ML estimates for real and hypothetical materials (not simulated directly):

At the ML-r2SCAN+rVV10 level, Y4ScAs2S (P2/m) shows a binding energy per atom relative to free atoms (SOC included) of 5.4 eV atom⁻¹. At the ML-r²SCAN level, Mg2RuIr3P4 (P-4m2) shows a binding energy per atom relative to free atoms (SOC included) of 4.9 eV atom⁻¹. According to ML-r²SCAN, Ti3PdNi4 (P4/mmm) has a binding energy per atom relative to free atoms (SOC included) of 5.0 eV atom⁻¹. At the ML-r²SCAN level, VTi5Sb2 (P-4m2) shows a binding energy per atom relative to free atoms (SOC included) of 4.5 eV atom⁻¹. At the ML-r²SCAN level, La6PdAg (I4/mmm) shows a binding energy per atom relative to free atoms (SOC included) of 4.0 eV atom⁻¹. According to ML-r²SCAN, Mn3WGe4 (Im-3m) has a binding energy per atom relative to free atoms (SOC included) of 4.0 eV atom⁻¹. At the ML-r2SCAN+rVV10 level, HfAg3LiTe4 (P-43m) shows a binding energy per atom relative to free atoms (SOC included) of 3.5 eV atom⁻¹. According to ML-r²SCAN, Cu3Ti2Si4 (P2_1/c) has a binding energy per atom relative to free atoms (SOC included) of 4.8 eV atom⁻¹. According to ML-r²SCAN, Y2O9Se2 (P-1) has a binding energy per atom relative to free atoms (SOC included) of 5.0 eV atom⁻¹. According to ML-r2SCAN+rVV10, Bi2Tl6Te3SeS2 (I23) has a binding energy per atom relative to free atoms (SOC included) of 2.5 eV atom⁻¹. At the ML-r²SCAN level, Y6ZrGa6Ge4Ir3Pd8 (P-3m1) shows a binding energy per atom relative to free atoms (SOC included) of 4.9 eV atom⁻¹. At the ML-r2SCAN+rVV10 level, MgY3Cd3S8 (R-3m) shows a binding energy per atom relative to free atoms (SOC included) of 4.5 eV atom⁻¹. At the ML-r²SCAN level, Pd2RuV (P4/mmm) shows a binding energy per atom relative to free atoms (SOC included) of 4.9 eV atom⁻¹. According to ML-r²SCAN, Ga2InAg9 (P4/mmm) has a binding energy per atom relative to free atoms (SOC included) of 2.8 eV atom⁻¹. At the ML-r²SCAN level, SnPtV6 (Amm2) shows a binding energy per atom relative to free atoms (SOC included) of 4.8 eV atom⁻¹. According to ML-r2SCAN+rVV10, Ba6S5F (C2/m) has a binding energy per atom relative to free atoms (SOC included) of 5.0 eV atom⁻¹. At the ML-r2SCAN+rVV10 level, BiLiTe2 (R-3m) shows a binding energy per atom relative to free atoms (SOC included) of 2.5 eV atom⁻¹. According to ML-r²SCAN, Cs4PtTiO6 (C2) has a binding energy per atom relative to free atoms (SOC included) of 4.3 eV atom⁻¹. According to ML-r²SCAN, TiCa2N2 (C2/m) has a binding energy per atom relative to free atoms (SOC included) of 5.0 eV atom⁻¹. According to ML-r²SCAN, Ti4NiSb2 (I4/mcm) has a binding energy per atom relative to free atoms (SOC included) of 4.5 eV atom⁻¹. According to ML-r²SCAN, ScY3C2 (Pmc2_1) has a binding energy per atom relative to free atoms (SOC included) of 5.6 eV atom⁻¹. According to ML-r2SCAN+rVV10, ordered Hg0.5Mg0.5Te (R-3m) has a binding energy per atom relative to free atoms (SOC included) of 2.3 eV atom⁻¹. According to ML-r²SCAN, AuZn9ZrMg4Y (P1) has a binding energy per atom relative to free atoms (SOC included) of 2.3 eV atom⁻¹. According to ML-r²SCAN, Cu2TiZrGe4 (P4mm) has a binding energy per atom relative to free atoms (SOC included) of 4.6 eV atom⁻¹.